{"compound": "a-S-Te-Hf (21 at.% Te and 14 at.% Hf, balance S)", "method": "ML-DFT (r2SCAN)", "remark": "a learned potential made the glass", "static dielectric constant": 15}